crystal & symmetry & system & theory & remark & result \\
\hline
IrSnCdO$_{5}$ & C2/c, No. 15 & - & ML-r2SCAN+rVV10, without spin-orbit coupling, averaged at 300 K, over all directions & - & average hole effective mass 2.09 m_e \\
SnLa$_{2}$ & Pnma, No. 62 & neutral lanthanum vacancy (V$_{\mathrm{La}}$), La-rich & ML-r2SCAN+rVV10 & - & defect formation enthalpy ΔH$_{f}$ 1.48 eV \\
amorphous Sb51As9Se40 & - & - & ML-r2SCAN with HSE06's shift & a learned potential made the glass; this method failed a lab check & predicted Tauc gap 0.64 eV \\
KMnP & P4/nmm & - & ML-r2SCAN+rVV10 & - & shear modulus of elasticity 23.1 GPa \\